Formula & Symmetry & Functional & Absorption of a small sphere in water (400 to 700 nm) [μm²/μm³] \\
\hline
Pd$_8$N$_2$Al & C2/m & ML-r2SCAN & 17.9 \\
MnCo12CuIr4 & Pm & ML-r2SCAN & 11.4 \\
Ca-Zn-Al compound Ca$_2$ZnAl & R3m & ML-r2SCAN+rVV10 & 39.7 \\
La-Ir-Sn compound La$_4$Ir$_2$Sn & Cmcm & ML-r2SCAN & 14.7 \\